Predictions of a model fitted to DFT for real and hypothetical materials (not simulated directly):

CdCu2S2SiTe2 [Fmm2], terbium replacing cadmium (Tb_Cd), in the growth environment that most promotes this defect by ML-r2SCAN with HSE06 band edges (remark: further charges may be stable) → formation energy with Fermi level at valence band top (charge 0) 1.9 eV
Ag2F6RbTl [R3] by ML-r2SCAN+rVV10 → hole mass (in the ab plane) 8 m_e
PaPdRbS3 [Cmcm] by ML-r2SCAN+rVV10 shifted to the HSE06 gap → refractive index at 589 nm (along c) 3.7
Ca15Sc30As3C2Se6S4 [R3m] by ML-r2SCAN meta-GGA → unscreened plasma energy of free electrons 1.4 eV